Estimates, from a fitted model

# ML-estimated band gap [electron volts]; ML-estimated bulk modulus [GPa]; ML-estimated Debye temperature [K]; ML-estimated average volume per atom [Å^3]
K10Zn4Si4S17: 3.86 24.5 240 25.3
K4LaAs3Se7: 1.80 20.6 180 30.3
Na0.1V2FeAg2.9O8: 1.77 95 320 12.85
Sr4GdB3O10 (#8): 5.86 93 410 13.62
In(ClO3)3: 6.18 18.9 230 15.16
Zr0.54Nb1.46N3.03O0.12: 1.47 260 590 10.98
Rb2Sr2Cr3O12: 2.50 34.5 280 16.34
Sr2V4(WO6)3: 1.59 81 360 12.83
GdAl0.09Cd4B2.91O10: 3.78 126 370 11.98
Tl2SeBr6: 2.04 19.3 120 31.3
NaSnAsSe4: 1.69 19.7 160 27.6
Na2In2Si0.4Ge0.6S6: 3.17 25.3 220 25.0
Li2NaSbBr6 (#225): 2.74 16.5 160 28.5
TbNbS3.76O0.24: 1.59 84 300 20.6
Sn0.24Ge0.76O2: 4.23 229 660 10.04
Gd2Ti2Se2O4.85C0.15: 1.11 105 340 16.02
Mn9GaBAs8: 1.03 68 290 17.15
Li4HgH5N3Cl2: 3.57 25.1 280 12.24
Cs9BiP4S16: 2.61 14.4 150 32.5
K3Na5Mo2Pt2O14: 2.31 54 320 14.14
NaEuTi2P2H3O7: 1.97 58 390 12.60
P4/nmm Ca2FeFO3: 2.42 119 480 12.54
Li0.7Na0.3RhO2: 1.81 129 450 9.88
NaInS0.26Se1.74 (#166): 2.51 41.8 230 23.6
K3CuF5: 3.73 35.5 310 16.38
NaBa3Al2O9: 4.70 84 360 14.68
Cs2NaScI5.5Cl0.5: 3.10 13.8 130 41.7
RbGaHgSe3: 2.18 24.0 150 29.5
P4IrS12: 2.10 14.5 210 24.5
Sn0.1994Ge0.7976Se: 1.01 34.9 210 24.1
Sm0.9Pr0.1MgPO: 2.15 95 410 17.92
P21/c Ba0.96Be0.04AsS3: 2.75 26.5 210 26.8